Estimates, from a fitted model

By comparison, the ML-estimated elastic constant C44 of I3Sc is 6.7 gigapascals. Ni5Si is characterized by a room-temperature ML-estimated elastic stiffness c_44 of 110 GPa. Yes — the room-temperature ML-estimated elastic constant C44 of Ho2Ti2Se7 is 33 GPa.